Estimates, from a fitted model

# ML-estimated nanoindentation hardness [GPa]; ML-estimated Debye temperature θ_D [K]
Au<sub>7</sub>Nb<sub>3</sub> 3.08, 250
TlHoS<sub>2</sub> 1.78, 210
Ta<sub>0.29</sub>V<sub>0.71</sub>C 32.1, 784
Rh<sub>0.1</sub>N<sub>0.9</sub> 3.39, 285
LaGe12 (Fm-3m) 4.61, 288
Ba<sub>2</sub>Co<sub>5</sub>Ge<sub>4</sub> 5.5, 279
PbIrS<sub>3</sub> 2.78, 231
HoVCo<sub>4</sub> 5.8, 336
Eu<sub>4</sub>GeO<sub>8</sub> 8.8, 379
Zr2GeB 9.9, 451
Hf<sub>3</sub>Co<sub>2</sub>Ge<sub>3</sub> 7.9, 359
B<sub>6</sub>W<sub>5</sub> 29.8, 579
Ru<sub>2</sub>B<sub>25</sub> (P-4n2, No. 118) 27.1, 1062
DyMgPt 4.23, 211
Ti<sub>0.86</sub>Ta<sub>0.14</sub>N 19.6, 731
Nd3Al5O12 (Ia-3d) 15.6, 638